Surrogate-model predictions

Task: estimate the ML-predicted r2SCAN+rVV10 result for orthorhombic cobalt digermanide (201) with a hexagonal rhodium monotelluride (10-10) overlayer.
Answer: interface separation energy 1.33 J m-2

Task: estimate the ML-predicted r2SCAN+rVV10 result for orthorhombic bismuth niobate (100) with a hexagonal BaAg5 (0001) overlayer (remark: this method failed a lab check: work of separation).
Answer: interface separation energy 1.29 J m-2

Task: estimate the ML-predicted r2SCAN+rVV10 result for hexagonal palladium silicide (0001) with a hexagonal beryllium (10-10) overlayer.
Answer: interface separation energy 3.35 J m-2

Q: What does ML-predicted r2SCAN+rVV10 give for cubic lead selenide (111) with a cubic iron (100) overlayer (remark: this method failed a lab check: work of separation)?
A: The interface separation energy is 1.53 J m-2.